crystal	space group	functional	elastic stiffness constant C66 [GPa]
Co₅Si₂Ni₃B₃	P1, No. 1	ML-r2SCAN meta-GGA	124.0
WRh₆La	C2/m, No. 12	ML-r2SCAN meta-GGA	98.0
Ca₄In₃NiIr₆Au₂	Cc, No. 9	ML-r2SCAN meta-GGA	44.5
ScVPt₆	P4/mmm, No. 123	ML-r2SCAN meta-GGA	131.9
Hf8C4S	P-4m2	ML-r2SCAN meta-GGA	110.5
SrAuAg₂Al	Imm2, No. 44	ML-r2SCAN meta-GGA	17.0
Ca₃Zn₂In₉	Immm, No. 71	ML-r2SCAN meta-GGA	19.7
Nb3FeNi4Mo2	P4/mmm	ML-r2SCAN meta-GGA	99.5
Zr₅Nb	Cmmm, No. 65	ML-r2SCAN meta-GGA	27.5
Mn₄Ru₅Sn	Pbcm, No. 57	ML-r2SCAN meta-GGA	119.5
Cs₄GaAlSb₄	Pnma, No. 62	ML-r2SCAN meta-GGA	8.6
Ta₄AlGe	I422, No. 97	ML-r2SCAN meta-GGA	136.3
TaBe₂CuNi₂Ge	Pnma, No. 62	ML-r2SCAN meta-GGA	110.4
Sr2HgPN	P21	ML-r²SCAN+rVV10	28.1
Al₂YGe₂	P4/mbm, No. 127	ML-r2SCAN meta-GGA	37.3
La₆N₅Bi	Cmmm, No. 65	ML-r2SCAN meta-GGA	40.9
K3TiO3(NH2)	P-1	ML-r2SCAN meta-GGA	17.2
Y8SO3F16	P42/mnm	ML-r2SCAN meta-GGA	54.7
CaMgAuAl	Amm2, No. 38	ML-r2SCAN meta-GGA	50.4
Ba₈AgP₅	P222₁, No. 17	ML-r²SCAN+rVV10 and r²SCAN	18.4
CuAg₃Au₄	I4/mmm, No. 139	ML-r2SCAN meta-GGA	26.7
C₆H₆N₄Te₄	C2/c, No. 15	ML-r²SCAN+rVV10	7.8
Li₃Al₈CuGePd₃	Amm2, No. 38	ML-r2SCAN meta-GGA	64.2
RbCaTi₄In₂N₂	P4/mmm, No. 123	ML-r²SCAN+rVV10	66.2
Mg2TiRuO6	P1	ML-r²SCAN+U	95.9
Mg₅Al₄	C2/m, No. 12	ML-r2SCAN meta-GGA	27.7
BaZn2(AsO4)2	P21/c	ML-r2SCAN meta-GGA	20.2
Ca₂InPaO₆	P2₁, No. 4	ML-r2SCAN meta-GGA	57.8
RhPtAg₆	P4/mmm, No. 123	ML-r2SCAN meta-GGA	50.1
TiNbCu	P4/nmm, No. 129	ML-r2SCAN meta-GGA	67.4
C₁₄H₁₄MnN₁₀	P1̄, No. 2	ML-r²SCAN+rVV10	6.3
CaMo₂O₅(SeO₃)₂	P1̄, No. 2	ML-r²SCAN+rVV10	27.9